# A fitted model's guesses for known or invented materials

According to ML-r²SCAN, FeAlCrO$_4$ (Imma) has a bulk modulus of 207 GPa.